Compound  Functional  Remark  Result
CaHf0.25Ti0.75O3/SrSnO3 heterostructure (substrate: KNbO3(001))  an ML model of a dielectric-dependent hybrid + spin-orbit coupling  this method failed a lab check  band offset VBM(CaHf0.25Ti0.75O3) − VBM(SrSnO3) 0.69 eV
K0.5Na0.5TaO3/BiAl0.5Y0.5O3 on NdScO3(001)  an ML model of a dielectric-dependent hybrid + spin-orbit coupling  this method failed a lab check  band offset CBM(BiAl0.5Y0.5O3) − CBM(K0.5Na0.5TaO3) 0.22 eV